Output of a DFT surrogate for real and hypothetical materials (not calculations):

[ML-DFT-r2SCAN] Ga44Al18Co9B29 glass (at.%) (remark: a learned potential made the glass; the modulus is about 15% above a fully relaxed glass's): Young's modulus = 115 GPa
[ML-DFT-HSE06] K3AlCrSe7 (P21), (100) surface, from the bulk band edges: ionization potential = 4.9 eV
[ML-r2SCAN+rVV10 with HSE06 band edges] Cd4BeSe5 (I-4), Br on Se's site (remark: further charges may be stable): transition level above valence band (+1/0) = 1.9 eV
[ML-r2SCAN+rVV10] (NH4)2CuBr4·2H2O (P42/mnm) (remark: without LO-TO splitting): highest zone-center phonon = 3711 cm-1
[ML-r2SCAN with hybrid band edges] Hf0.6Zr0.4O2 on top of GaN (remark: a learned potential made the glass; this method failed a lab check): electron barrier = 1.6 eV
[ML-DFT-r2SCAN] ZnBaP (P-4m2, #115): predicted band gap = 0.0 eV
[an ML model of a learned potential] amorphous Si84Ta11Ti5 oxide: density = 2.7 g/cm³
[ML-r2SCAN+rVV10 with HSE06 band edges] HfSi (210) [Pnma] contact on Xe (110) [Fm-3m] (remark: this method failed a lab check): electron barrier = 2.7 eV
[ML-DFT-r2SCAN] Y6Mn2Zn (Immm): formation energy = 0.0 eV/atom
[ML-r2SCAN+rVV10 with HSE06 band edges] Cd (0001)/β-gallia-structured Al2O3 (100): electron barrier = 2.4 eV
[ML-DFT-HSE06] CrIrCoO6 (I4_1/amd, #141): predicted band gap = 0.0 eV
[ML-r2SCAN+rVV10 with HSE06 band edges] Bi(0001) on PbF2(110) (fluorite structure): electron barrier = 2.5 eV